{"compound": "fcc platinum", "system": "Ir in dilute solid solution", "method": "ML-DFT-r2SCAN", "E_sol relative to the pure solute element [eV]": 0.1}